Estimates, from a fitted model

Columns: ML-estimated Young's modulus [GPa]; ML-estimated bulk modulus B [gigapascals]
Ni2O | 148 180
Sc2Mg8Zr9N | 98 75
La0.81Ho2.19NbO7 (C222_1, orthorhombic) | 188 130
Fe1.9Mn0.1B | 290 220
BrBMo | 94 58
C25Rb17N7S4 | 17.7 18
Ga4As | 85 55
GaMn3O (Pm-3m, cubic) | 157 100
Ti0.9Fe0.1C0.91 | 449 250
La3TaO7 | 177 120
Ag2Se0.99S0.01 (P212121) | 38.9 69
Ta0.02V0.98C | 457 280
Gd2BaB2O7 | 116 110
Nb0.39Co2.61 (P6_3/mmc, hexagonal) | 240 200
YbAlTe3O9 | 86 54
Tb2Se3 (Pnma, orthorhombic) | 86 75
TbSb12Rh4 | 125 100
Zr3AlNO | 239 180
Sc3TaO7 | 234 170
Ho2Sc2Si2N | 171 110
Ti0.14V0.86C (Fm-3m, cubic) | 469 280
Fe2.2Ge1.8N0.95 | 185 150
Zr13Cd126 (P6_3/mmc, hexagonal) | 72 62
In6H8AuN3 | 42.6 35